Machine-learning estimates for possibly hypothetical materials (not first-principles results):

| Crystal | Symmetry | Case | Theory | Remark | Defect's formation energy in mid-gap, under the growth that favours it [eV] |
|---|---|---|---|---|---|
| BaSrLaBiO6 | Pc | H at an interstitial site | an ML model of the study of a defect (r2SCAN, against HSE06's band edges) | further charges may be stable | 0.32 |